# Values estimated by a neural network for known or invented materials (not calculations)

Crystal & Symmetry & Theory & Hole mass [m_e] \\
\hline
C$_{10}$H$_{6}$Cu$_{2}$N$_{10}$O$_{6}$ & C2/c & ML-r2SCAN+rVV10 & 13.5 \\
RhScBaO$_{4}$ & Imma & ML-r2SCAN & 2.12 \\
AuLaSe$_{2}$ & P$\bar{4}$2$_{1}$m & ML-r2SCAN & 0.73 \\
C$_{5}$H$_{8}$N$_{2}$O$_{5}$ & P$\bar{1}$ & ML-r2SCAN+rVV10 & 8.3 \\